# Approximate values from a learned model for materials that may not exist (not simulated directly)

| Crystal | Space group | Functional | Mean acoustic wave velocity [km/s] |
|---|---|---|---|
| Bi6Cl3O7F | P21/c | ML-r2SCAN meta-GGA | 1.91 |